A machine-learned model estimated all of the following values to approximate the stated functional; they are not calculations or measurements. Some random noise has been added.

Here the interfacial dopant segregation energy for the Pt interstitial at the interface of Ge (111) with an overlayer of C49-TiSi2 (C49) (remark: an idealized interface) is given by estimated DFT-r2SCAN as -1.9 eV.
In the estimated DFT-r2SCAN description of Be at a site normally held by Si located at the Si (110)/Rh2Sb boundary (remark: an idealized interface), the segregation energy is -1.5 eV.
For substitutional Ge on the Si site at the interface of Si (100) with an overlayer of Re (remark: an idealized interface), the dopant segregation energy (positive if the dopant prefers the semiconductor interior to every interface site) expected from estimated DFT-r2SCAN is about -0.23 eV.
For the dopant segregation energy (best interface site relative to the semiconductor interior, negative if the interface is preferred) of one Au atom in an interstitial position at the interface of V3Si on Si (110) (remark: an idealized interface), estimated DFT-r2SCAN yields -2.6 eV.
The estimated DFT-r2SCAN number for the segregation energy (negative when the best interface site is more stable than a site inside the semiconductor) of substitutional Zn on the Si site at the Si (100) face beneath a layer of Sn (white tin) (remark: an idealized interface) is -1.9 eV.
The estimated DFT-r2SCAN data give the best-site segregation energy (interface minus semiconductor interior) for a single S interstitial at the interface that Ge (100) forms with Zr0.8Sc0.2O1.9 (remark: an idealized interface; a learned potential made the glass) as about -2.27 eV.
Evaluating the dopant segregation energy for an extra Al atom between lattice sites at an interface site in the TiGe2/Ge (111) stack (remark: an idealized interface) with estimated DFT-r2SCAN gives -2.26 eV.
For the dopant segregation energy of an extra F atom between lattice sites located at the Si (110)/Zn boundary (remark: an idealized interface), estimated DFT-r2SCAN yields about -1.6 eV.
For the PdGe/Si (100) heterointerface hosting C at a site normally held by Si (remark: an idealized interface), the interface segregation energy (referenced to the dopant inside the semiconductor, negative if the best interface site attracts it) at the estimated DFT-r2SCAN level of theory is about -0.5 eV.
In the estimated DFT-r2SCAN description of an interstitial Mo atom at the boundary between Si (110) and a film of Ti3Rh5 (remark: an idealized interface), the dopant segregation energy (positive if the dopant prefers the semiconductor interior to every interface site) is about -2.6 eV.
The interface segregation energy that estimated DFT-r2SCAN assigns to Cu at an interstitial site sitting between the TiSi film and the SiGe (100) surface (remark: an idealized interface) is -1.71 eV.
Note that the estimated DFT-r2SCAN interfacial segregation energy for interstitial C at the boundary between SiGe (110) and a film of Lu (remark: an idealized interface) is -2.78 eV.
The estimated DFT-r2SCAN data give the segregation energy per atom (most stable interface position minus a position inside the semiconductor) for interstitial S in the interfacial region of Al2O3/Si (100) (remark: an idealized interface; a learned potential made the glass) as -1.0 eV.
The entry for the O_i defect at the boundary between Si (100) and a film of Hf3Si2 (remark: an idealized interface) records the estimated DFT-r2SCAN segregation energy per atom (most stable interface position minus a position inside the semiconductor) as -2.1 eV.
